Machine-learning estimates, not calculations

With surrogate HSE06, we obtain for Sc atom at an interstitial site in charge state +3 in SiC (4H) a rate-limiting migration barrier of 2.4 eV.